Task: estimate the ML-r2SCAN with HSE06's shift result for amorphous Al₀.₅₂Si₀.₃₈Li₀.₁Ox (remark: a learned potential made the glass; this method failed a lab check).
Answer: estimated Tauc gap 6.20 eV

Q: What does ML-r2SCAN with HSE06's shift give for amorphous Al₀.₄₁La₀.₃₃Hf₀.₂₃Ti₀.₀₃Ox (remark: a learned potential made the glass; this method failed a lab check)?
A: The estimated Tauc gap is 4.98 eV.

Task: estimate the ML-r2SCAN with HSE06's shift result for amorphous silicon boron oxynitride (Si₀.₈₆B₀.₁₄O₁.₁₅₃N₀.₅₁₈) (remark: a learned potential made the glass; this method failed a lab check).
Answer: estimated Tauc gap 5.45 eV

Task: estimate the ML-r2SCAN with HSE06's shift result for amorphous Al₀.₇₅B₀.₁₃P₀.₁₂Ox (remark: a learned potential made the glass; this method failed a lab check).
Answer: estimated Tauc gap 6.21 eV